YPt₂C₂ [P3̄m1, No. 164] by ML-DFT-r2SCAN -> ΔEf -0.4 eV atom⁻¹
lead zirconate/Na₀.₅Ag₀.₅TaO₃ interface, (001) orientation, at the in-plane lattice constant of BaZrO₃ by an ML model of a dielectric-dependent hybrid + spin-orbit coupling (remark: this method failed a lab check) -> valence band offset (PbZrO₃ relative to Na₀.₅Ag₀.₅TaO₃) 0.3 eV